Surrogate-model predictions

ZnTe, +4 state of Zr in interstitial configuration, zinc-blende by ML-predicted r2SCAN => diffusion barrier 1.61 eV
YOF (space group R-3m), interstitial W atoms in charge state +1, rhombohedral by ML-estimated r2SCAN => migration barrier 1.74 eV
GaSb (space group F-43m), Cu_i in charge state 0, zinc-blende by ML-predicted r2SCAN => hopping barrier for long-range diffusion 0.23 eV
SiC (space group F-43m), vacancy-mediated Ca_C (V_C partner) with charge +2, 3C by surrogate HSE06 => hopping barrier for long-range diffusion 5.48 eV